{"formula": "potassium cadmium thorium sulfide (K2CdThS4)", "sg": "P2/m, monoclinic", "case": "(001) surface plane", "xc": "ML-r2SCAN+rVV10", "surface energy [J/m2]": 0.47}
{"formula": "dicobalt nitride (Co2N)", "sg": "Pbcn, orthorhombic", "case": "(311) surface plane", "xc": "ML-GGA-PBEsol", "surface energy [J/m2]": 1.69}
{"formula": "Pd2Ag3Au6 intermetallic", "sg": "C2/m, monoclinic", "case": "(100) surface plane", "xc": "ML-r²SCAN", "surface energy [J/m2]": 1.08}
{"formula": "Ba2PdPtBi4 intermetallic", "sg": "Amm2, orthorhombic", "case": "(001) surface plane", "xc": "ML-r2SCAN+rVV10", "surface energy [J/m2]": 0.68}
{"formula": "calcium vanadium oxide (Ca11V6O26)", "sg": "P-1, triclinic", "case": "(11-1) surface plane", "xc": "ML-r2SCAN+U", "surface energy [J/m2]": 0.69}
{"formula": "TaHSe", "sg": "P-3m1, trigonal", "case": "(0001) surface plane", "xc": "ML-r²SCAN", "surface energy [J/m2]": 0.07}
{"formula": "Sc6Os7V16", "sg": "Fm-3m", "case": "(100) surface", "xc": "ML-r2SCAN+rVV10", "surface energy [J/m2]": 2.74}
{"formula": "Na3Sr2US6", "sg": "C2/m", "case": "(001) surface", "xc": "ML-r2SCAN+rVV10", "surface energy [J/m2]": 0.54}